## F-43m ZnTe(111)B/I4/mcm SrO2(100) interface
ML-r²SCAN+rVV10 with HSE06 band edges results
valence band lineup (ZnTe measured from SrO2): 1.4 eV

## GaN covered by Y0.7La0.3O1.5
ML-r²SCAN with hybrid band edges results
remark: a learned potential made the glass; this method failed a lab check
conduction-band offset ΔE_c (Y0.7La0.3O1.5 relative to GaN): 1.5 eV

## Pd3Ni2 (R-3m)
ML-r2SCAN meta-GGA results
shear elastic modulus: 70 GPa

## TiAl(101) on top of Pt2Si(112)
ML-r²SCAN+rVV10 results
remark: this method failed a lab check
interfacial cleavage energy: 3.7 J/m^2